Estimates, from a fitted model

Each compound, then its ML-estimated enthalpy of formation from the elements [eV atom⁻¹]
ZnBe2H2S4, -0.79
Zn2Ba3Si2O5, -2.52
Ni2AlBO5, -2.26
SrH2O2, -2.01
MoCo7 (P-6m2, #187), -0.01
FeMgSiS4, -1.04
HfAl0.92Bi2.08, -0.31
Sb3O, -0.51
AgCClO, -0.58
CoCrTi2Sr2O10, -2.79
MgSi2 (I4/mmm, #139), 0.02
MnPt2O5, -1.01
Rb3Nb3K3GaF24, -3.22
HgAgCsBr4, -0.99
CaAs2, -0.77
Be2Si, -0.08